Surrogate-model predictions for known or invented materials

Task: estimate the ML-r²SCAN result for Ir6Ni2Pd (space group Fmmm, orthorhombic).
Answer: Debye temperature θ_D 399 K

Task: estimate the ML-r²SCAN result for Ni4TiLaSr2Ge4 (space group R3m, rhombohedral).
Answer: Debye temperature θ_D 308 K

Q: What does ML-r2SCAN+rVV10 give for ordered LiTaCd0.5Hg0.5S4 (space group P21, monoclinic)?
A: The Debye temperature θ_D is 187 K.

Task: estimate the ML-r²SCAN result for Mo3RhTe6 (space group R-3, rhombohedral).
Answer: Debye temperature θ_D 258 K

Q: What does ML-r²SCAN give for pyrochlore samarium dititanate?
A: The Debye temperature θ_D is 603 K.

Task: estimate the ML-r²SCAN result for RbHf4In2N3 (space group Cmcm).
Answer: Debye temperature θ_D 280 K

Q: What does ML-r²SCAN give for CoRu3 (space group Fm-3m, cubic)?
A: The Debye temperature θ_D is 504 K.

Task: estimate the ML-r²SCAN result for FePd2YC (space group Cmcm, orthorhombic).
Answer: Debye temperature θ_D 333 K

Q: What does ML-r²SCAN give for NaYSeS (space group Cmm2, orthorhombic)?
A: The Debye temperature θ_D is 324 K.

Q: What does ML-r²SCAN give for PbFCl-type NdSF?
A: The Debye temperature θ_D is 382 K.

Q: What does ML-r²SCAN give for Na3SrIn5Cu (space group Ima2)?
A: The Debye temperature θ_D is 208 K.

Task: estimate the ML-r²SCAN result for Cu2MgSr2 (space group C2/m, monoclinic).
Answer: Debye temperature θ_D 205 K